Approximate values from a learned model for real and hypothetical materials (not calculations).

According to ML-r2SCAN, CdSiO3(11-23) surface [R-3] (from the bulk band edges) has a valence band maximum below the vacuum level of 6.92 eV.
According to ML-r2SCAN+rVV10, Si16.7Sn16.7O66.7 glass (remark: a learned potential made the glass) has a mass per unit volume of 4.20 g/cm^3.
According to ML-r2SCAN+rVV10, antiperovskite Ti3InN(111) on a trigonal BaMg2Sb2(10-11) substrate (remark: this method failed a lab check) has a W_sep of 1.40 J m-2.
According to ML-HSE06, substitutional Sm on the Mg site in MgB2C2 [Cmce] (remark: further charges may be stable; 4f levels left out) has an E(0/+1) - E_VBM of 1.51 eV.
According to ML-r2SCAN, Ti2Co17 [R-3m] has a plasma frequency of 3.42 eV.
At the ML-r2SCAN level, PbAl2S4 [Cccm] shows an electron effective mass of 0.76 m₀.
At the ML-r2SCAN level, Sr2Zr5Zn2O14 [Pm] shows a static dielectric constant κ of 27.3.
At the ML-r2SCAN level, MgTcB4 [Cmmm] shows an E_form of -0.27 eV per atom.
At the ML-HSE06 level, Ba5Nb4V12O41 [Amm2] shows an estimated band-gap energy of 2.27 eV.
At the ML-r2SCAN level, SrCuAlS3 [P2_1/m] shows a bulk elastic modulus of 70 GPa.
According to ML-r2SCAN with HSE06 band edges, a B monovacancy in Sr6CaHf(BS3)6 [P-1] (remark: further charges may be stable) has an E(0/+1) - E_VBM of 1.19 eV.
At the ML-r2SCAN level, the ErSi/c-BN(001) interface shows an areal energy density of the interface of 3.03 J m-2.